# Estimates from a network trained on simulations for known or invented materials (not simulated directly)

Q: What does ML-DFT (r2SCAN) give for Ca6Ti21Ga9Pt2 (R-3m)?
A: The intrinsic resistivity at 300 K is 167 μΩ-cm.

Task: estimate the ML-DFT (r2SCAN) result for Ba2La4Zn5Ag10Au9 (Ibam).
Answer: intrinsic resistivity at 300 K 58 μΩ-cm

Task: estimate the ML-DFT (r2SCAN) result for Mg4Pt5Al (P4/mmm).
Answer: intrinsic resistivity at 300 K 4.5 μΩ-cm

Task: estimate the ML-DFT (r2SCAN) result for cubic Ba3Ir4Si4 (I-43m, No. 217).
Answer: intrinsic resistivity at 300 K 97 μΩ-cm

Task: estimate the ML-DFT (PBEsol) result for orthorhombic Mg3VC3 (Cmcm, No. 63).
Answer: intrinsic resistivity at 300 K 39 μΩ-cm

Task: estimate the ML-DFT (r2SCAN) result for orthorhombic Ta13Zn3Co2Re2 (Imma, No. 74).
Answer: intrinsic resistivity at 300 K 94 μΩ-cm

Q: What does ML-DFT (PBEsol) give for CaZnInSb2 (P-3m1)?
A: The intrinsic resistivity at 300 K is 61 μΩ-cm.

Task: estimate the ML-DFT (r2SCAN) result for tetragonal Au3AsS4 (I-42m, No. 121).
Answer: intrinsic resistivity at 300 K 101 μΩ-cm

Q: What does ML-DFT (PBEsol) give for cubic Pt2FeGa (Fm-3m, No. 225)?
A: The intrinsic resistivity at 300 K is 24 μΩ-cm.

Task: estimate the ML-DFT (r2SCAN) result for Zr4AlC3 (P63/mmc).
Answer: intrinsic resistivity at 300 K 28 μΩ-cm

Q: What does ML-DFT (PBEsol) give for tetragonal ScNiPdAu (I-4m2, No. 119)?
A: The intrinsic resistivity at 300 K is 10 μΩ-cm.

Q: What does ML-PBEsol + SOC give for monoclinic SrCa2YMg11 (C2, No. 5)?
A: The intrinsic resistivity at 300 K is 28 μΩ-cm.

Task: estimate the ML-DFT (PBEsol) result for Ti3MnFeOsPt6 (Immm).
Answer: intrinsic resistivity at 300 K 29 μΩ-cm

Task: estimate the ML-PBEsol + SOC result for hexagonal Hf2Sb (P6_3/mmc, No. 194).
Answer: intrinsic resistivity at 300 K 66 μΩ-cm

Q: What does ML-DFT (r2SCAN) give for LiV4 (P3)?
A: The intrinsic resistivity at 300 K is 126 μΩ-cm.

Q: What does ML-PBEsol + SOC give for trigonal PrCoSi (P-3m1, No. 164)?
A: The intrinsic resistivity at 300 K is 52 μΩ-cm.